Properties predicted by machine learning for known or invented materials (not first-principles results):

ML-r²SCAN gives OsSi2 [Immm] a formation energy of -0.33 eV per atom.
ML-r²SCAN predicts that the NiSi–H-terminated diamond(001) interface has an interface energy of 2.01 J/m².
ML-r²SCAN predicts that the (041) surface of Nb2O(PO4)2 [Cmce] has a surface energy of 0.91 J/m².
ML-r²SCAN predicts that Be2 F6 K1 Li1 [P1, triclinic] has a bulk modulus of 26.8 GPa.
ML-r²SCAN+rVV10 gives the (001) surface of C14H9Cl2NO [P21] a surface energy of 0.10 J/m².
ML-r²SCAN predicts that glassy Al24.1Ta8.3Zr3.6O64 (remark: a learned potential made the glass) has a static dielectric constant of 12.3.
an ML model of the study of a defect (r²SCAN, against HSE06's band edges) predicts that Ti on Ta's site in RaTa6O16 [Amm2] (remark: further charges may be stable) has a defect's formation energy in mid-gap, under the growth that favours it of 0.41 eV.
ML-r²SCAN predicts that Be2 K1 Mg5 N2 P3 [P-4m2, tetragonal] has a mean electron effective mass of 0.42 electron masses.
ML-r²SCAN gives Dy6 S4 Tl1 [Cmcm, orthorhombic] a shear modulus of 42.8 GPa.
ML-r²SCAN+rVV10 gives the ZrN(110)–CoAl(110) interface (remark: this method failed a lab check) a work of separation of 3.16 J/m².
ML-r²SCAN+rVV10 with HSE06 band edges predicts that Ag2SO4(001) [Fddd] with a VH2(111) [Fm-3m] overlayer (remark: this method failed a lab check) has an electron barrier of 1.11 eV.
ML-r²SCAN+rVV10 predicts that the SiC2N4(110) [Pn-3m]/SnO(001) [P4/nmm] interface (remark: this method failed a lab check) has a work of separation of 0.19 J/m².